K2CuAs [Cmcm]; ML-r2SCAN+rVV10; compression modulus: 26 GPa